Rough figures, taken from calculations and perturbed at random.

Evaluating the migration energy (Em) for three-dimensional transport for Nb-vacancy-assisted migration of Nb-site Si in bcc Nb with approximate DFT-r2SCAN gives about 1.06 eV.
Evaluating the energy of partitioning from GaN into Al0.25Ga0.75N for substitutional Bi on the N site at the Al0.25Ga0.75N/GaN(0001) interface (sheet concentration of 2.85×10¹⁴ atoms/cm²) with approximate DFT-r2SCAN gives 0.43 eV.
Density functional theory with approximate r²SCAN (Ansatz, on a learned potential's structure, mesh ang: 32) puts the segregation energy per point defect for the second variant of the Σ17(410) grain boundary in copper with carbon occupying interstice 2 at -1.0 eV.
We report the approximate DFT-HSE06 energy of partitioning from GaAs into AlAs for germanium substituted for aluminum or gallium at the interface between AlAs and the GaAs(001) substrate (sheet concentration of 1.56×10¹⁴ atoms/cm²) as 0.06 eV.
Estimated ΔEc (HfNI relative to WTeS) for HfNI on WTeS (approximate r²SCAN+rVV10 with HSE06 band edges): about 0.65 eV.
According to approximate r²SCAN+rVV10, the work of separation for rhombohedral Bi2Te2Se (0001) grown on orthorhombic Ag3AsS4 (010) equals about 0.68 J m⁻².
The approximate r²SCAN with HSE06 band edges Schottky barrier Φn for ZrZn2 on ZnTe(001) (remark: this method failed its lab check) is 1.10 eV.
The approximate DFT-r2SCAN prediction for the segregation energy E_seg from the GaN interior of Be in place of Ga or In at the interface of In0.25Ga0.75N on GaN(0001) (0.95×10¹⁴ per cm²) is -0.2 eV.
Approximate LDA (VASP, on a learned potential's structure) segregation energy per point defect for the Ru (10-14) grain boundary (structure 2) with O at interstitial site 2: -2.84 eV.
Within approximate r²SCAN+rVV10 with HSE06 band edges, the ΔEv (MoTeSe relative to Mo0.75W0.25Se2) for a bilayer with MoxW1−xSe2 (x = 0.75) on top of MoTeSe (remark: this method failed a lab check: barrier for holes) comes to -0.06 eV.
The approximate r²SCAN with hybrid band edges value of the valence band discontinuity (barrier for holes from WS2 into Mg1O0.86N0.1) for the amorphous MgO0.86N0.1/single-layer WS2 heterojunction (remark: a learned potential made the glass; this method failed its lab check) is 0.00 eV.
With approximate DFT-r2SCAN, the lowest calculated energy vs. the NN pair (charge -1, separation 3.73 Å) for the Be_Ga-As_N complex in wurtzite GaN (P63mc) (remark: As_N–Be_Ga can rearrange into a lower defect) is about 0.4 eV.
Using approximate r²SCAN+rVV10, we find that the unrelaxed work of adhesion for single-layer PbI2/As (0001) is about 0.2 J m⁻².
Method: approximate DFT-r2SCAN; property: solute–vacancy pair binding energy (negative = repulsive); structure: Rh-vacancy-assisted migration of Rh-site Mg in fcc Rh; value: 0.05 eV.
Based on approximate DFT-r2SCAN, the upper limit on E_mig for 3D diffusion for interstitial S (S_i) diffusion in wurtzite BeO (doubly positive) is estimated at about 1.2 eV.
System: boron in cobalt at 700 K; functional: approximate DFT-r2SCAN; segregation energy at the most favourable site: about -2.22 eV.
